ML estimates for known or invented materials (not first-principles results):

1L ZrS3/Nb (110) by ML-r²SCAN+rVV10 with HSE06 band edges (remark: this method failed a lab check) -> electron barrier 0.0 eV
amorphous Si63Al19Sr10Y8 oxide by ML-r²SCAN (remark: a learned potential made the glass) -> formation energy -3.1 eV/atom
amorphous TeSiTiScOx (Te:Si:Ti:Sc = 48:25:21:6) by ML-r²SCAN with HSE06's shift (remark: a learned potential made the glass; this method failed a lab check) -> predicted Tauc gap 3.8 eV
bilayer ZnP2O4 by ML-r²SCAN+rVV10 (remark: this method failed a lab check) -> work of separation 0.32 J/m²
Sr5Cd3GaPdPt (P21/c) by ML-r²SCAN+rVV10 -> predicted band gap 0.0 eV
Bi2GeO5 (100) [Cmc2_1] on Si3N4 (10-10) [P31c] by ML-r²SCAN+rVV10 with HSE06 band edges -> valence offset (film less substrate) -1.1 eV
Na5 O4 Tl1 (C2/m) by ML-r²SCAN -> hole mass 6 m_e
C2 N1 Zr3(010) (Immm) by ML-RPBE -> adsorption energy of N by RPBE -0.1 eV
a-Hf0.9Mg0.1O1.9 on top of Si by ML-r²SCAN with hybrid band edges (remark: a learned potential made the glass; this method failed a lab check) -> electron barrier 1.6 eV
Cl1 Mg8 Ru1 S7 Se8 Sn7 (Cm) by ML-r²SCAN+rVV10 -> predicted band gap 0.5 eV
B1 In2 Sc6 (Fm-3m) by ML-r²SCAN -> mean linear thermal expansion at 300 K 10 ppm/K
ZnTe (110) [F-43m] on Sr2TiO4 (001) [I4/mmm], coincidence cell 2 by ML-r²SCAN+rVV10 with HSE06 band edges -> valence offset (film less substrate) 1.7 eV